Machine-learning estimates, not calculations

Within ML-r2SCAN+rVV10, Pb(111)/Hf-ended SrHfO₃(010) (orthorhombic perovskite structure) (remark: this method failed a lab check: a work of adhesion's change between two substrates) is found to have a work of separation of 0.62 J/m².

I-4 ZnGa2Te4(100) on Fm-3m NaBr(100) was studied in ML-r2SCAN+rVV10, where its work of separation equals 0.17 J/m².

V₃Sb(100) on top of ScN(100) was studied in ML-r2SCAN+rVV10 (remark: this method failed a lab check: work of separation), where its work of separation equals 2.14 J/m².

Na(110) on VB(111) (CrB structure) was studied in ML-r2SCAN+rVV10 (remark: this method has passed no lab check, and failed one on pairs that react), where its work of separation equals 1.34 J/m².

Sr(001)/Si-ended CoSi(111) (FeSi structure) was studied in ML-r2SCAN+rVV10 (remark: this method has passed no lab check, and failed one on pairs that react), where its work of separation equals 2.28 J/m².

Within ML-r2SCAN+rVV10, bcc W(110) on top of BaAg₂(011) is found to have a work of separation of 2.08 J/m².

Within ML-r2SCAN+rVV10, P-31m Ta2N(0001) on P-3m1 SrMg2Sb2(0001) (remark: this method failed a lab check: work of separation) is found to have a work of separation of 1.97 J/m².

Within ML-r2SCAN+rVV10, Nb₃Al₂C(110) on top of ScAlN₂(110) [wurtzite (10-10)] (remark: this method failed a lab check: work of separation) is found to have a work of separation of 2.72 J/m².

Nb₃B₂(100) on top of BiOI(001) was studied in ML-r2SCAN+rVV10 (remark: this method failed a lab check: work of separation), where its work of separation equals 1.01 J/m².

Within ML-r2SCAN+rVV10, Ni₂Si(001) on top of Ga₄GeO₈(20-1) (remark: this method failed a lab check: work of separation) is found to have a work of separation of 0.87 J/m².

Within ML-r2SCAN+rVV10, InGaN₂(100) [wurtzite (11-20)] on top of NaCl(110) is found to have a work of separation of 0.7 J/m².

Within ML-r2SCAN+rVV10, Ir(110) on top of LiZn(111) is found to have a work of separation of 3.92 J/m².

Sc(0001)/Ti-ended Ti₃SiC₂(0001) (312 MAX structure) was studied in ML-r2SCAN+rVV10 (remark: this method has passed no lab check, and failed one on pairs that react), where its work of separation equals 3.12 J/m².

Pt(111)/ZrC(001) (rock salt structure) was studied in ML-r2SCAN+rVV10 (remark: this method has passed no lab check, and failed one on pairs that react), where its work of separation equals 3.39 J/m².

Within ML-r2SCAN+rVV10, Pmn21 WTe2(001) on I4/mcm W5Si3(110) is found to have a work of separation of 1.14 J/m².

Bi₄Se₃(0001) on top of YGa₂(10-11) was studied in ML-r2SCAN+rVV10, where its work of separation equals 1.18 J/m².

Within ML-r2SCAN+rVV10, Pmn21 Ag3PS4(010) on R-3m Bi2Te2Se(0001) is found to have a work of separation of 0.28 J/m².

LaS(100) on top of CuAl(11-2) was studied in ML-r2SCAN+rVV10, where its work of separation equals 1.48 J/m².

Ta₂C(01-11) on top of Bi₂O₃(010) was studied in ML-r2SCAN+rVV10 (remark: this method failed a lab check: work of separation), where its work of separation equals 1.56 J/m².

TaC(100) on top of Lu₂Ti₂O₇(100) was studied in ML-r2SCAN+rVV10 (remark: this method failed a lab check: work of separation), where its work of separation equals 1.25 J/m².

Ti(0001)/Ti-ended Ti₃AlC₂(0001) (312 MAX structure) was studied in ML-r2SCAN+rVV10 (remark: this method has passed no lab check, and failed one on pairs that react), where its work of separation equals 4.09 J/m².

RuAl(110)/ThO₂(110) (fluorite structure) was studied in ML-r2SCAN+rVV10 (remark: this method failed a lab check: a work of adhesion's change between two substrates), where its work of separation equals 1.25 J/m².

tetragonal YSi₂(001) on top of MnTe(10-10) was studied in ML-r2SCAN+rVV10 (remark: this method failed a lab check: work of separation), where its work of separation equals 0.8 J/m².

Sr₂NI(0001) on top of Li₂S(110) was studied in ML-r2SCAN+rVV10, where its work of separation equals 0.2 J/m².

Pnma PtSi(101) on P-3m1 BaMg2Sb2(0001) was studied in ML-r2SCAN+rVV10 (remark: this method failed a lab check: work of separation), where its work of separation equals 1.59 J/m².

P-43m Cu3TaSe4(100) on I41/a BaMoO4(001) was studied in ML-r2SCAN+rVV10, where its work of separation equals 0.73 J/m².

Within ML-r2SCAN+rVV10, Pd₂B(101) on top of Cr₂AlC(0001) is found to have a work of separation of 4.53 J/m².

I41/amd YSi2(101) on Fdd2 Sr3As4(010) was studied in ML-r2SCAN+rVV10 (remark: this method failed a lab check: work of separation), where its work of separation equals 1.17 J/m².

Within ML-r2SCAN+rVV10, Fe(100) on top of SnS(100) (remark: this method failed a lab check: work of separation) is found to have a work of separation of 1.67 J/m².

Y₅Si₃(0001) on top of AlSb(111)B was studied in ML-r2SCAN+rVV10 (remark: this method failed a lab check: work of separation), where its work of separation equals 2 J/m².

Within ML-r2SCAN+rVV10, Cu₂CdGeS₄(010) on top of Ag₃AsS₄(010) is found to have a work of separation of 0.7 J/m².

Within ML-r2SCAN+rVV10, Nb(110)/PbWO₄(001) (scheelite structure) (remark: this method failed a lab check: a work of adhesion's change between two substrates) is found to have a work of separation of 1.84 J/m².